## LuO2H2F [P2_1/m], absolute temperature 300 K
ML-r²SCAN+rVV10 results
isotopically pure lattice thermal conductivity: 6 W/mK

## TaScB4 (11-24) [P6/mmm]
ML-r²SCAN results
surface formation energy: 3.0 J/m2